Surrogate-model predictions

surrogate r2SCAN+rVV10 run on P63/mmc Ti2AlN(0001) on Pnna BiNbO4(010) (remark: this method failed a lab check: work of separation) finished: work of separation = 3.46 J/m²
surrogate r2SCAN+rVV10 run on Fm-3m Rh(100)/P63/mmc Pm(0001) interface finished: work of separation = 4.48 J/m²